Neural-network predictions (not calculations)

ML-r²SCAN+rVV10 run on glassy TaO2.04N0.31 (remark: a learned potential made the glass) finished: mass density = 7.96 g cm⁻³